Surrogate-model predictions

We ran surrogate HSE06 on the W-on-Al substitution in the first coordination shell of the Zr-on-Al substitution in sapphire (Al2O3) and found that its binding energy (positive if they attract) (W_Al(+2) + Zr_Al(+1) → W_Al–Zr_Al(+3)) is -0.68 eV.
We ran ML-HSE06 on C occupying one As site and an extra N atom between lattice sites side by side in zinc-blende GaAs and found that its binding energy (positive if they attract) (C_As(-1) + N_i(+1) → C_As–N_i(0)) is 1.22 eV.
When a Ca atom occupying a Sn site paired with Sb substituting for Sn in rutile SnO2 is calculated with ML-HSE06, the complex binding energy for total charge -1 is 1.01 eV.
We ran estimated HSE06 on the F_O-La_Hf complex in monoclinic HfO2 and found that its pair binding energy for a Fermi level at the conduction band's bottom is 0.54 eV.